Machine-learning estimates, not calculations

Calculations on interstitial C diffusion in indium oxide [Ia-3, #206] (bixbyite, q = +4) with estimated r²SCAN yield a migration barrier of 1.71 eV.